At the ML-r2SCAN+D3 level, amorphous Ge14S74Se12 (remark: a learned potential made the glass) shows an estimated electronic band gap ignoring tail states of 2.30 eV.
At the ML-HSE06 hybrid DFT level, amorphous As62Ge13Te25 (remark: a learned potential made the glass) shows an estimated electronic band gap ignoring tail states of 1.47 eV.